Surrogate-model predictions

Formula  Symmetry  Case  Method  Remark  Result
sinoite (Si2N2O)  -  complex of a Mo atom occupying a Si lattice site and a Cl interstitial  ML-estimated HSE06  shallow levels aren't counted  charge-state transition level (2−/−) under the CBM 0.99 eV
ferroelectric orthorhombic HfO2  -  complex of a C atom occupying a Hf lattice site and a Si atom occupying a Hf lattice site  ML-estimated HSE06  shallow levels aren't counted  charge-state transition level (2−/0) under the CBM 1.77 eV
monoclinic ZrO2  P2_1/c  complex of an As atom occupying an O lattice site and a Si atom occupying a Zr lattice site  estimated HSE06  shallow levels aren't counted  charge-state transition level (3+/5+) under the CBM 3.36 eV
HfSiO4  I41/amd  As on Si's site next to Sr on Hf's site  ML-estimated HSE06  shallow levels aren't counted  charge-state transition level (−/+) under the CBM 6.48 eV
wurtzite AlN  -  complex of an As atom occupying a N lattice site and a Li atom occupying an Al lattice site  ML-HSE06  shallow levels aren't counted  charge-state transition level (+/2+) under the CBM 3.9 eV